NdYSc2O6 [P42/nmc]
functional: ML-r²SCAN
m_h*: 1.84 m₀

NaAgRh2S4 [R-3m], S vacancy
functional: ML-DD-RSH-CAM
remark: further charges may be stable
(+1/0) donor level above the valence band: 0.54 eV

Pt3AuO8 [R-3m, no. 166]
functional: ML-r2SCAN+rVV10
remark: without LO-TO splitting
highest phonon wavenumber at q = 0 (without LO–TO splitting): 605 cm^-1

Sc12Na2Si2Se8S15 [Cmcm, no. 63]
functional: ML-r2SCAN+rVV10
shear modulus: 23.9 GPa

In5RhCa [Cm, no. 8], (31-1) face
functional: ML-r²SCAN
work function φ: 3.94 eV

Si2As2S7 [P-1, no. 2], (001) face
functional: ML-r²SCAN
ionisation energy: 6.40 eV

amorphous Ge–Sb–S (17 at.% Ge, 33 at.% Sb and 50 at.% S)
functional: ML-r2SCAN+D3
remark: a learned potential made the glass
predicted electronic gap not counting tail states: 1.55 eV

Td-MoTe2–ML Bi2Se3 interface
functional: ML-r2SCAN+rVV10
work of separation without relaxation: 0.26 J/m2